Properties predicted by machine learning for possibly hypothetical materials (not simulated directly):

ML-r²SCAN predicts that Fr3NaP2O6F2 [P-3m1] has a reflectance below the gap of 0.0489. ML-r²SCAN predicts that ZnBeS₂ [Pna2₁] has a reflectance below the gap of 0.152. ML-HSE06 predicts that InLu₅O₈(OH)₂ [C2] has a reflectance below the gap of 0.095. ML-r²SCAN+U and HSE06 gives Zn₂Li₃O₈ [P6₃] a reflectance below the gap of 0.070. ML-HSE06 gives CaSrAg₂P₂ [P3̄m1] a reflectance below the gap of 0.277. ML-HSE06 predicts that V(BF₄)F [C2/c] has a reflectance below the gap of 0.0270. ML-PBEsol+U predicts that SrV3O7 [Pnma] has a reflectance below the gap of 0.106. ML-HSE06 predicts that Na₂Nb₂CdSn₂S₁₁ [P1] has a reflectance below the gap of 0.172. ML-HSE06 gives LaAl₃N₄ [Cm] a reflectance below the gap of 0.150. ML-HSE06 gives Ag₉BS₆ [P1] a reflectance below the gap of 0.219. ML-HSE06 predicts that Rb2NaHoCl6 [Cm] has a reflectance below the gap of 0.0517. ML-HSE06 gives MnAlI₃ [R3̄] a reflectance below the gap of 0.130.